ML-r2SCAN predicts that Ti2B9W6C3 (P-3m1, No. 164) (remark: without LO-TO splitting) has a highest zone-center phonon of 937 cm-1.
ML-r2SCAN predicts that AcY2ScS6 (P4/n, No. 85) (remark: without LO-TO splitting) has a highest zone-center phonon of 355 cm-1.
ML-r²SCAN+U predicts that Sr2MoO4 (Cmce, No. 64) (remark: without LO-TO splitting) has a highest zone-center phonon of 742 cm-1.
ML-r2SCAN gives Y4Ga2Fe3Hg9 (P63/mmc) (remark: without LO-TO splitting) a highest zone-center phonon of 211 cm-1.
ML-r²SCAN+rVV10 predicts that La3Y2Bi5O15 (Cmm2, No. 35) (remark: without LO-TO splitting) has a highest zone-center phonon of 624 cm-1.
ML-r2SCAN gives C16H24N6O6S2 (P-1, No. 2) (remark: without LO-TO splitting) a highest zone-center phonon of 3357 cm-1.
ML-r2SCAN gives Zn4Hf3TiO12 (Pm, No. 6) (remark: without LO-TO splitting) a highest zone-center phonon of 766 cm-1.
ML-r2SCAN gives Zr3W2O12 (Pbcn) (remark: without LO-TO splitting) a highest zone-center phonon of 1025 cm-1.
ML-r2SCAN predicts that Fe5Si2P (I4/mcm, No. 140) (remark: without LO-TO splitting) has a highest zone-center phonon of 479 cm-1.
ML-r2SCAN gives GdPtSb (F-43m, No. 216) (remark: without LO-TO splitting) a highest zone-center phonon of 150 cm-1.
ML-r²SCAN+U predicts that Ta4Sb2O9 (Iba2, No. 45) (remark: without LO-TO splitting) has a highest zone-center phonon of 814 cm-1.
ML-r²SCAN+U gives CaMnRuO6 (P312, No. 149) (remark: without LO-TO splitting) a highest zone-center phonon of 697 cm-1.
ML-r²SCANh gives Ba5Pt2O9 (P321, No. 150) (remark: without LO-TO splitting) a highest zone-center phonon of 618 cm-1.
ML-r²SCAN+rVV10 gives Mn(SeO4)2 (C2/m, No. 12) (remark: without LO-TO splitting) a highest zone-center phonon of 1024 cm-1.
ML-HSE06+D3 predicts that Co2MnS4 (Fd-3m, No. 227) (remark: without LO-TO splitting) has a highest zone-center phonon of 415 cm-1.
ML-HSE06 gives SrLaGaBi6O13 (P1, No. 1) (remark: without LO-TO splitting) a highest zone-center phonon of 677 cm-1.